# Output of a DFT surrogate

| Compound | Theory | Remark | Result |
|---|---|---|---|
| amorphous Si69Ti31 oxide | ML-DFT (r2SCAN) | a learned potential made the glass | estimated gap with tail states 3.50 eV |
| amorphous Se52Y41Al7 oxynitride with 23% N | ML-DFT (r2SCAN) | a learned potential made the glass | estimated gap with tail states 2.71 eV |
| amorphous As72S18Te10 | ML-r²SCAN+D3 | a learned potential made the glass | estimated gap without tail states 1.33 eV |
| glassy Si0.64Sr0.18La0.18Ox | ML-DFT (r2SCAN) | a learned potential made the glass | estimated gap with tail states 4.47 eV |
| glassy tellurium oxynitride (TeO1.854N0.098) | ML-DFT (r2SCAN) | a learned potential made the glass | estimated gap with tail states 2.15 eV |
| glassy Se0.49As0.28S0.18Ge0.05 | ML-hybrid DFT (HSE06) | a learned potential made the glass | estimated gap without tail states 2.38 eV |
| glassy La0.37Y0.37Si0.26Ox | ML-hybrid DFT (HSE06) | a learned potential made the glass | estimated gap with tail states 5.33 eV |
| amorphous Si58Sc42 oxynitride with 28% N | ML-DFT (r2SCAN) | a learned potential made the glass | estimated gap with tail states 3.23 eV |
| glassy Se0.77As0.12Sb0.11 | ML-hybrid DFT (HSE06) | a learned potential made the glass | estimated gap without tail states 1.82 eV |
| glassy Ge0.32Te0.32P0.18Se0.18 | ML-hybrid DFT (HSE06) | a learned potential made the glass | estimated gap without tail states 1.43 eV |
| glassy Se0.92Si0.08 | ML-hybrid DFT (HSE06) | a learned potential made the glass | estimated gap without tail states 2.33 eV |
| glassy Al0.48Mg0.29Ta0.23Ox | ML-DFT (r2SCAN) | a learned potential made the glass | estimated gap with tail states 4.01 eV |
| amorphous As15Ge15S67Te3 | ML-r²SCAN+D3 | a learned potential made the glass | estimated gap without tail states 2.19 eV |
| amorphous Ge22Te78 | ML-hybrid DFT (HSE06) | a learned potential made the glass | estimated gap without tail states 1.24 eV |
| glassy Mg0.6Hf0.33Si0.07Ox | ML-DFT (r2SCAN) | a learned potential made the glass | estimated gap with tail states 4.01 eV |
| glassy Ga0.51Si0.28Sb0.21 | ML-r²SCAN+D3 | a learned potential made the glass | estimated gap without tail states 1.47 eV |
| glassy silicon tantalum lanthanum oxynitride (Si0.46Ta0.36La0.18O1.546N0.363) | ML-hybrid DFT (HSE06) | a learned potential made the glass | estimated gap with tail states 3.99 eV |
| amorphous Al64Si26Ti10 oxide | ML-hybrid DFT (HSE06) | a learned potential made the glass | estimated gap with tail states 4.52 eV |
| amorphous Al59La21Sc20 oxynitride with 33% N | ML-DFT (r2SCAN) | a learned potential made the glass | estimated gap with tail states 2.88 eV |
| glassy Y0.52Si0.4Al0.08Ox | ML-hybrid DFT (HSE06) | a learned potential made the glass | estimated gap with tail states 5.60 eV |
| glassy silicon magnesium strontium oxynitride (Si0.51Mg0.25Sr0.24O1.043N0.311) | ML-DFT (r2SCAN) | a learned potential made the glass | estimated gap with tail states 3.31 eV |
| glassy Sr0.51Al0.28Si0.21Ox | ML-DFT (r2SCAN) | a learned potential made the glass | estimated gap with tail states 3.88 eV |
| glassy Te0.56As0.37S0.07 | ML-r²SCAN+D3 | a learned potential made the glass | estimated gap without tail states 1.03 eV |
| glassy silicon aluminum scandium oxynitride (Si0.72Al0.24Sc0.04O0.949N0.607) | ML-hybrid DFT (HSE06) | a learned potential made the glass | estimated gap with tail states 4.28 eV |